Machine-learning estimates, not calculations

Formula & Method & Remark & Result \\
\hline
film of CuZn(110) on NaTaO$_3$(010) (orthorhombic perovskite structure) & ML-estimated r2SCAN+rVV10 & this method failed a lab check: a work of adhesion's change between two substrates & work of separation (WoS) 0.62 J m-2 \\
TiSi$_2$(010) [Fddd]/PdAs$_2$(111) [Pa$\bar{3}$] & ML-estimated r2SCAN+rVV10 & - & work of interfacial separation 2.63 J m-2 \\
film of Li(110) on Y$_2$Si$_2$O$_7$(111) (thortveitite structure) & ML-estimated r2SCAN+rVV10 & this method failed a lab check: a work of adhesion's change between two substrates & work of separation (WoS) 1.28 J m-2 \\
F-43m CdSe(100) on I4/mmm Ca4As2O(001) & ML-estimated r2SCAN+rVV10 & - & work of interfacial separation 0.93 J m-2 \\
MoC(10$\bar{1}$0) [P$\bar{6}$m2]/MgB$_7$(010) [Imma] & ML-estimated r2SCAN+rVV10 & this method failed a lab check: work of separation & work of interfacial separation 2.87 J m-2 \\
FeSe$_2$(010) [Pnnm]/LaLuO$_3$(001) [Pnma] & ML-estimated r2SCAN+rVV10 & - & work of interfacial separation 0.79 J m-2 \\
Fm-3m Pb(100) on I4/mmm Na4OI2(001) & ML-estimated r2SCAN+rVV10 & this method failed a lab check: work of separation & work of interfacial separation 0.26 J m-2 \\
F-43m AlP(100) on P21/m Bi2In4S9(001) & ML-estimated r2SCAN+rVV10 & - & work of interfacial separation 1.09 J m-2 \\
Fm-3m ZrO2(111) on R-3m SnSb2Te4(0001) & ML-estimated r2SCAN+rVV10 & - & work of interfacial separation 0.34 J m-2 \\
Ti$_3$SiC$_2$(0001) [P6$_3$/mmc]/BaSb$_2$O$_6$(10$\bar{1}$1) [P$\bar{3}$1m] & ML-estimated r2SCAN+rVV10 & this method failed a lab check: work of separation & work of interfacial separation 4.61 J m-2 \\
R-3 BiI3(01-12) on P-43m Cu3NbS4(110) & ML-estimated r2SCAN+rVV10 & - & work of interfacial separation 0.62 J m-2 \\
Ge(111) [Fd$\bar{3}$m]/Mg$_2$Si(111) [Fm$\bar{3}$m] & ML-estimated r2SCAN+rVV10 & - & work of interfacial separation 1.27 J m-2 \\
PdGa(100) [P2$_1$3]/NiSi(011) [Pnma] & ML-estimated r2SCAN+rVV10 & - & work of interfacial separation 2.59 J m-2 \\
Fe(100) [Im$\bar{3}$m]/Ca$_4$Sb$_2$O(001) [I4/mmm] & ML-estimated r2SCAN+rVV10 & this method failed a lab check: work of separation & work of interfacial separation 1.12 J m-2 \\
KNdS$_2$(0001) [R$\bar{3}$m]/MoS$_2$(0001) [R3m] & ML-estimated r2SCAN+rVV10 & - & work of interfacial separation 0.26 J m-2 \\
I-42m Cu2HgSiTe4(001) on P-4m2 InGaAs2(001) [zincblende (100)] & ML-estimated r2SCAN+rVV10 & - & work of interfacial separation 0.89 J m-2 \\